Task: estimate the ML-r²SCAN result for Rb4CuHgP4O14 (C2).
Answer: longitudinal sound speed 3.77 km/s

Q: What does ML-r²SCAN give for MoMn2Rh5 (I4/mmm)?
A: The longitudinal sound speed is 5.96 km/s.

Task: estimate the ML-r²SCAN result for orthorhombic GeRuIrPt (Pmmm, no. 47).
Answer: longitudinal sound speed 5.19 km/s

Q: What does ML-r²SCAN give for monoclinic Y3Sc3Al2Ni6 (C2/m, no. 12)?
A: The longitudinal sound speed is 5.04 km/s.

Q: What does ML-r²SCAN give for rhombohedral Zr2GeAs (R-3m, no. 166)?
A: The longitudinal sound speed is 5.58 km/s.

Q: What does ML-r²SCAN give for tetragonal Bi2SnSe3Cl2 (I-4m2, no. 119)?
A: The longitudinal sound speed is 3.02 km/s.

Task: estimate the ML-r²SCAN result for hexagonal CaY2Cu6 (P6/mmm, no. 191).
Answer: longitudinal sound speed 4.17 km/s

Q: What does ML-r²SCAN give for orthorhombic FePt11 (Immm, no. 71)?
A: The longitudinal sound speed is 4.26 km/s.